Estimated by a model fitted to DFT

Compound	Functional	Remark	Separation work [J/m2]
P4/nmm CuMnAs(001) on R-3m RbSmSe2(10-14)	ML-predicted r2SCAN+rVV10	this method failed a lab check: work of separation	1.04
I4/mmm SrGa4(101) on Fm-3m HfN(100)	ML-predicted r2SCAN+rVV10	-	1.69
I41/amd Sn(100) on P-3m1 HfS2(0001)	ML-predicted r2SCAN+rVV10	this method failed a lab check: work of separation	0.48
Fm-3m YH2(111) on P-3m1 PtSe2(0001)	ML-predicted r2SCAN+rVV10	-	1.66
R-3m PtCoO2(0001) on P2_1/m PbTi3O7(001)	ML-predicted r2SCAN+rVV10	this method failed a lab check: work of separation	2.56
P4/mmm MnAl(201) on Fm-3m Al(111)	ML-predicted r2SCAN+rVV10	-	2.85
I4_1/amd Sn(100) on Fddd TiGe2(010)	ML-predicted r2SCAN+rVV10	-	1.29
Fd-3m LaNi2(111) on Fm-3m ZrB12(111)	ML-predicted r2SCAN+rVV10	-	4.54
P4_2/mnm IrO2(110) on Cmmm Ta5B6(010)	ML-predicted r2SCAN+rVV10	-	3.96
Fm-3m MgO(100) on P6_3/mmc AgCoO2(10-10)	ML-predicted r2SCAN+rVV10	-	0.88
R-3c GaF3(10-14) on R-3c IrF3(10-14)	ML-predicted r2SCAN+rVV10	-	2.74
Fm-3m Ag(110) on P4/nmm LaSF(001)	ML-predicted r2SCAN+rVV10	this method failed a lab check: work of separation	0.95